* Sr2Pd5Sn4 (Cmce): ML-r²SCAN E_form -0.69 eV atom⁻¹
* Co2ErGeN(001) surface (Cmcm): ML-RPBE ΔE_N (RPBE) -0.31 eV
* ScPSe4 (P-1): ML-r2SCAN+rVV10 K0 21.4 GPa
* AlZn3Y2(10-11) surface (R-3m): ML-r²SCAN E_vac − EF 3.09 eV
* interface of GaSb0.6875As0.3125 with MgTe0.125S0.875, pseudomorphic on In0.25Al0.75As0.5Sb0.5(001): ML-HSE06+SOC (remark: this method failed a lab check) ΔEc (second layer relative to the first layer) 0.61 eV
* U2Tl2O7 (C2/m): ML-r²SCAN electron band mass 10.0 m0
* SnIn2MgN4 (I-4): ML-r²SCAN estimated bandgap 0.69 eV
* LiTlF4 (P3): ML-HSE estimated bandgap 4.30 eV